{"formula": "copper(110)/1L-HfS2", "xc": "ML-r2SCAN+rVV10 with HSE06 band edges", "remark": "this method failed a lab check", "n-SBH [eV]": 0.27}
{"formula": "indium(001)/1L-SnSe2", "xc": "ML-r2SCAN+rVV10 with HSE06 band edges", "remark": "this method failed a lab check", "n-SBH [eV]": 0.05}
{"formula": "titanium carbide (100)/1L-arsenene", "xc": "ML-r2SCAN+rVV10 with HSE06 band edges", "remark": "this method failed a lab check", "n-SBH [eV]": 0.71}
{"formula": "magnesium(10-10)/1L-MoSe2", "xc": "ML-r2SCAN+rVV10 with HSE06 band edges", "remark": "this method failed a lab check", "n-SBH [eV]": 0.50}